Within ML-r2SCAN+U+rVV10, orthorhombic TiRbCs2Br6 (Immm) is found to have a magnetic moment per atom of 0.10 μB per atom. Within ML-DFT (r2SCAN), La4ScMo4W2C8 (F222) is found to have a magnetic moment per atom of 0.00 μB per atom.